All results below come from a machine-learned surrogate that estimates what the named method would give; none is a calculation or measurement. Some random noise has been added.

If estimated DFT-HSE06 is used for the Sb-Sb pair (Sb_O–Sb_O) in HfO4Si (I41/amd), the resulting complex binding energy (neutral defects, energy cost of separating the pair) is 1.2 eV.
For an extra sulfur atom between lattice sites added to a cluster of three Ga substituted next to a vacancy in α-germanium, the estimated DFT-HSE06 trapping energy (energy released when the neutral cluster binds one more neutral interstitial) is 5.2 eV.
For the Sn (100)/Ti-ended 211 MAX-type Ti2GaC (0001) boundary decorated with 1 ML of fluorine (remark: this method has passed no lab check, and failed one on pairs that react), estimated r²SCAN+rVV10 gives the separation energy per unit area (after relaxation, impurity kept on the side that minimizes the energy) as 0.55 J m-2.
Estimated DFT-HSE06 predicts the incremental interstitial binding energy for interstitial lithium trapped by the vacancy-dopant cluster As2V in germanium (remark: all defects neutral) to be 2.2 eV.
Property: segregation energy (final minus initial energy as the dopant leaves the semiconductor interior for the best interface site); system: silver at an interstitial site at the Si (111) face beneath a layer of WGe2 (remark: an idealized interface); estimated DFT-r2SCAN value: about -1.27 eV.
System: the interface between Co (0001) and rock salt-type TiC (110) containing 7.6e14 oxygen atoms per square centimetre (remark: not checked against measurements); functional: estimated DFT-r2SCAN; work of separation (relaxed separated slabs minus the joined interface, per unit area, with the impurity on its preferred side): about 2.11 J m-2.
Note that the estimated DFT-HSE06 association energy for neutral defects (positive means attraction) for a complex of substitutional Ti and interstitial vanadium in Ge is 1.82 eV.
Evaluating the relaxed work of separation for the Ru (0001)-on-O-ended delafossite-type PdCoO2 (0001) interface carrying 0.14 ML of nitrogen (remark: not checked against measurements) with estimated DFT-r2SCAN gives 2.35 J m-2.
In the estimated DFT-r2SCAN description of one cobalt atom in an interstitial position at the interface of CuSe2 (relaxed from COD 4105298) on Si (100) (remark: an idealized interface), the bulk-to-interface segregation energy is about -1.3 eV.
The estimated DFT-r2SCAN prediction for the segregation energy per dopant atom of Sb (arsenic type) on Si (100) with magnesium substituting for Si at the interface (remark: an idealized interface) is about -2.1 eV.
